ML estimates for real and hypothetical materials (not simulated directly)

Task: estimate the ML-r²SCAN with hybrid band edges result for the 3C-SiC/amorphous Ti$_{0.8}$Si$_{0.2}$O$_{1.71}$N$_{0.19}$ interface (remark: a learned potential made the glass; this method failed a lab check).
Answer: conduction band discontinuity (insulator relative to the semiconductor) 0.9 eV

Task: estimate the ML-r²SCAN with hybrid band edges result for the Ge/amorphous Nb$_{0.9}$In$_{0.1}$O$_{2.4}$ interface (remark: a learned potential made the glass; this method failed a lab check).
Answer: conduction band discontinuity (insulator relative to the semiconductor) 1.1 eV